Estimates, from a fitted model

For each compound: ML-estimated lattice contribution to the thermal conductivity [W/(m K)]; ML-estimated formation enthalpy [eV/atom]; ML-estimated room-temperature thermal conductivity [W/(m K)]; ML-estimated incompressibility [GPa]
RhAl2Te4 3.05 -0.57 1.94 31.8
RuWSb6 1.84 -0.07 2.13 103
MgCu2Te2 1.10 -0.48 1.11 54
Er0.8Y0.2Ni0.96Sb 3.30 -1.0 2.68 98
FeSb6Ir 3.35 -0.25 4.01 96
Nd2Sr12As7 (space group P63/m) 1.31 -1.1 0.83 39.1
La4GePb4S12 0.64 -1.5 0.67 51
Sr5Al1.8In0.2Sb6 0.92 -0.9 1.02 39.1
BiRuO 5.1 -0.59 4.25 141
EuFe2As1.53P0.47 4.25 -0.73 2.91 47.8
Er2Pd12P7 (space group P63/m) 1.65 -0.78 8.7 152
BeSeO4 13.4 -1.5 10.7 33.9
ZrGaSb 5.8 -0.70 16.1 92
MgAuGe 3.34 -0.34 44.8 92
Mg3Ni2P 3.63 -0.45 29.4 92
Ca6In4FeP9 2.03 -0.9 2.05 59
BaSO3 (space group P21/m) 1.77 -2.5 2.41 51
ScVSb2Ru2 3.85 -0.52 3.43 131
Ni0.008Zn0.002Sb2S3 0.94 -0.28 1.18 27.1
NiAg3P7 1.64 -0.15 1.89 83
SrMg2Bi2 4.03 -0.68 3.82 36.5
GeSe7Y4 1.20 -1.8 0.96 62
Yb0.94Mn2.4Fe1.6Sb12.07 1.20 -0.22 1.30 73
SmRuSb3 1.98 -0.65 6.9 88